Machine-learning estimates for possibly hypothetical materials (not first-principles results)

When LuZr₂ScO₇ (space group Cc) is calculated with ML-r2SCAN, the bulk modulus is 176 GPa.
We ran ML-r2SCAN on Sr₆In₁₃Sn₅Pt₁₂Rh₄ (space group P4̄m2) and found that its bulk modulus is 101 GPa.
When Ta₄V₂Cu₃SiPd₁₈ (space group P2₁/m) is calculated with ML-r2SCAN, the bulk modulus is 198 GPa.
When YbSc₆CdSn₉Au₄ (space group Pmm2) is calculated with ML-r2SCAN, the bulk modulus is 79 GPa.